Neural-network predictions for possibly hypothetical materials (not first-principles results)

compound & space group & case & functional & remark & transition level ε(-/0) measured from the VBM [eV] \\
\hline
Zn$_{2}$Se$_{3}$O$_{8}$ & #2 & O$_{\mathrm{i}}$ & ML-r2SCAN with HSE06 band edges & further charges may be stable & 2.1 \\
P-copper(I) tetrathiomolybdate & - & Ge$_{\mathrm{S}}$ & ML-hybrid DFT (HSE06) & further charges may be stable & 1.5 \\
Cs2MgH4 & Pnma & Li on Mg's site & ML-DD-RSH-CAM & further charges may be stable & 2.7 \\
GaS2 & P21/c & Ga vacancy & ML-hybrid DFT (HSE06) & further charges may be stable & 0.8 \\
Cu$_{2}$In$_{6}$ZnSiSe$_{2}$S$_{11}$ & #42 & V$_{\mathrm{Se}}$ & ML-hybrid DFT (HSE06) & further charges may be stable & 1.7 \\
ThCl4 & I41/amd & Sm on Th's site & ML-r2SCAN+rVV10 with HSE06 band edges & further charges may be stable; 4f levels left out & 1.1 \\
hexagonal Nd$_{3}$CuGeS$_{7}$ & P6$_{3}$, No. 173 & S monovacancy (V$_{\mathrm{S}}$) & ML-r2SCAN with HSE06 band edges & further charges may be stable; 4f levels left out & 2.3 \\
cadmium metatantalate & #62 & Cd$_{\mathrm{Ta}}$ & ML-r2SCAN with HSE06 band edges & further charges may be stable & 1.1 \\
Ga4SiO8 & C2/m & interstitial Si & ML-DD-RSH-CAM & further charges may be stable & 5.8 \\
GaAlSb2 & I-42d & Mg on Al's site & ML-r2SCAN+rVV10 with HSE06 band edges & further charges may be stable & 0.0 \\
barium magnesium tungstate & #225 & K$_{\mathrm{Ba}}$ & ML-hybrid DFT (HSE06) & further charges may be stable & 0.5 \\
Hf2ON2 & P1 & Fe on Hf's site & ML-r2SCAN with HSE06 band edges & further charges may be stable & 0.8 \\